According to ML-r2SCAN + spin-orbit coupling, Cd₄I₁₃LiZn₂ [#64] has a conduction-band spin splitting Δ_c of 0 meV. At the ML-r2SCAN level, Au₂Cu₂Sr [#73] shows a Re ε_r at 633 nm wavelength of -6. According to ML-r2SCAN+U, BCd₄CoO₁₂Ta₂ [#14] (at 300 K) has a percentage of lattice thermal conductivity from wave-like tunnelling of 29. According to ML-r2SCAN+rVV10, As₂FMo [#143] has a volumetric mass density of 5.7 g cm⁻³. According to ML-r2SCAN + spin-orbit coupling, B₂MgO₈Si₂ [#2] has a conduction-band spin splitting Δ_c of 0 meV. At the ML-r2SCAN and HSE06 level, RbGdMo2O8 [Pnma] shows an optical reflectivity at photon energies below E_g of 0.08. At the ML-r2SCAN shifted to the HSE06 gap level, La3AgGeS7 [P63] shows a V-number of 12. According to ML-r2SCAN, Ba₃Mg₂O₇ [#139] (at 300 K) has a median mean free path Λ of thermal energy carriers of 25 nm. According to ML-r2SCAN, SrSc2Ni4Al [R3] has an rms band velocity at the Fermi level of 2.9 ×10⁵ m/s. At the ML-r2SCAN level, B₂ScSr₂ [#139] shows a maximum plasma energy ħω_p of 3.3 eV. At the ML-r2SCAN level, Co₈Hf₃Y [#160] shows a maximum plasma energy ħω_p of 2.8 eV. At the ML-r2SCAN level, AgAuNbPd [#216] shows a quasi-static Q_LSPR (−ε_1/ε_2) at 633 nm of 0.1.